Surrogate-model predictions

Compound, Symmetry, Case, Functional, Result
ferroelectric orthorhombic HfO₂, -, oxygen-site silicon paired with hafnium-site aluminum, ML-estimated DFT-HSE06, pairing energy for Al_Hf⁻ + Si_O⁴⁺ ⇌ (Al_Hf-Si_O)³⁺ (positive = bound) 3.06 eV
ordered Hf₀.₅Zr₀.₅O₂, Pc, "hafnium-site manganese paired with oxygen-site arsenic, ordered alloy", ML-DFT-HSE06, pairing energy for As_O⁻ + Mn_Hf³⁻ ⇌ (As_O-Mn_Hf)⁴⁻ (positive = bound) 0.09 eV
monoclinic Ga₂O₃, -, gallium self-interstitial paired with gallium-site boron, ML-predicted DFT-HSE06, pairing energy for B_Ga⁰ + Gaᵢ³⁺ ⇌ (B_Ga-Gaᵢ)³⁺ (positive = bound) 1.6 eV
bixbyite Y₂O₃, -, oxygen-site selenium paired with yttrium-site magnesium, ML-estimated DFT-HSE06, pairing energy for Mg_Y⁺ + Se_O³⁺ ⇌ (Mg_Y-Se_O)⁴⁺ (positive = bound) 2.07 eV